Zr17Si18 (zirconium silicide) (space group C2/m), (1 0 1) face by ML-r2SCAN => surface energy σ 1.7 J/m^2
CuInGa3 (space group P21/m) by ML-r2SCAN => heat of formation 0.0 eV atom⁻¹
I solute in hcp Co at 850 K by ML-r2SCAN => intergranular segregation free energy -1.1 eV
BiTaNi (space group Fddd) by ML-r2SCAN => estimated band-gap energy 0.0 eV